Estimated by a model fitted to DFT

With ML-predicted r2SCAN+rVV10, we obtain for LaRu2(100) grown on ScB12(100) a work of separation of 4.45 J m⁻². With ML-predicted r2SCAN+rVV10, we obtain for Fm-3m ZrC(100) on P4/mmm TiAl(101) a work of separation of 2.57 J m⁻².